Estimated by a model fitted to DFT

Within estimated r2SCAN+rVV10, P41212 Ti5Si4(100) on I41md NbP(101) is found to have a work of separation (WoS) of 3.9 J/m^2. Within estimated r2SCAN+rVV10, tetragonal PdHg(101) on top of orthorhombic Sr$_2$Sn(001) (remark: this method failed a lab check: work of separation) is found to have a work of separation (WoS) of 1.45 J/m^2. hexagonal YB$_2$(10$\bar{1}$0) on top of orthorhombic Ga(100) was studied in estimated r2SCAN+rVV10, where its work of separation (WoS) equals 2.8 J/m^2. cubic Nb$_3$Ge(100) on top of orthorhombic ZrSi$_2$(010) was studied in estimated r2SCAN+rVV10, where its work of separation (WoS) equals 4.52 J/m^2. orthorhombic Pd$_2$B(101) on top of cubic Sr$_3$SnO(110) was studied in estimated r2SCAN+rVV10, where its work of separation (WoS) equals 1.85 J/m^2. Within estimated r2SCAN+rVV10, hexagonal Ti$_3$SiC$_2$(10$\bar{1}$2) on top of hexagonal AlB$_2$(10$\bar{1}$2) is found to have a work of separation (WoS) of 3.49 J/m^2. Within estimated r2SCAN+rVV10, hexagonal Tc(0001) on top of hexagonal CdBr$_2$(0001) [4H polytype] (remark: this method failed a lab check: work of separation) is found to have a work of separation (WoS) of 0.42 J/m^2. Within estimated r2SCAN+rVV10, Pnma ZrGe(110) on Ibam Ti6Ge5(010) is found to have a work of separation (WoS) of 3.34 J/m^2. Within estimated r2SCAN+rVV10, cubic ThTe(111) on top of tetragonal BaTiO$_3$(100) (remark: this method failed a lab check: work of separation) is found to have a work of separation (WoS) of 2.68 J/m^2. Within estimated r2SCAN+rVV10, hexagonal Hf(10$\bar{1}$0) on top of cubic KCl(100) (remark: this method failed a lab check: work of separation) is found to have a work of separation (WoS) of 0.56 J/m^2. P-31m BaSb2O6(11-20) on P63/mmc MoS2(0001) was studied in estimated r2SCAN+rVV10, where its work of separation (WoS) equals 0.31 J/m^2. I4/mmm NbGa3(112) on I4/mmm Pt2Si(112) was studied in estimated r2SCAN+rVV10, where its work of separation (WoS) equals 3.04 J/m^2. Within estimated r2SCAN+rVV10, cubic NbN(100) on top of tetragonal AgAlSe$_2$(110) (remark: this method failed a lab check: work of separation) is found to have a work of separation (WoS) of 1 J/m^2. Within estimated r2SCAN+rVV10, orthorhombic InGaN$_2$(100) [wurtzite (11-20)] on top of rhombohedral NaHoS$_2$(10$\bar{1}$4) is found to have a work of separation (WoS) of 1.51 J/m^2. Within estimated r2SCAN+rVV10, orthorhombic MgNb$_2$O$_6$(100) on top of rhombohedral RbTmO$_2$(0001) is found to have a work of separation (WoS) of 0.83 J/m^2. AgMg(110) on W-terminated W$_2$B(001) was studied in estimated r2SCAN+rVV10 (remark: this method has passed no lab check, and failed one on pairs that react), where its interfacial cleavage energy equals 3.25 J/m^2. Within estimated r2SCAN+rVV10, tetragonal AgYTe$_2$(001) on top of orthorhombic BiVO$_4$(010) is found to have a work of separation (WoS) of 0.76 J/m^2. Within estimated r2SCAN+rVV10, cubic Co$_2$MnSi(211) on top of rhombohedral MgAl$_2$Se$_4$(0001) (remark: this method failed a lab check: work of separation) is found to have a work of separation (WoS) of 0.57 J/m^2. tetragonal Zr$_2$Si(101) on top of tetragonal Fe$_2$B(101) was studied in estimated r2SCAN+rVV10, where its work of separation (WoS) equals 3.6 J/m^2. cubic AcH$_2$(110) on top of cubic ZnCr$_2$O$_4$(110) was studied in estimated r2SCAN+rVV10 (remark: this method failed a lab check: work of separation), where its work of separation (WoS) equals 2.55 J/m^2. Pm-3m NiAl(110) on P4/nmm LaCuOSe(100) was studied in estimated r2SCAN+rVV10 (remark: this method failed a lab check: work of separation), where its work of separation (WoS) equals 1.55 J/m^2. Within estimated r2SCAN+rVV10, Li(110) on KCl(001) (remark: this method failed a lab check: a work of adhesion's change between two substrates) is found to have an interfacial cleavage energy of 0.27 J/m^2. monoclinic Nb$_2$Se$_3$(10$\bar{1}$) on top of tetragonal TaO$_2$(110) was studied in estimated r2SCAN+rVV10, where its work of separation (WoS) equals 0.57 J/m^2. tetragonal HgI$_2$(001) on top of trigonal PtS$_2$(0001) was studied in estimated r2SCAN+rVV10, where its work of separation (WoS) equals 0.24 J/m^2.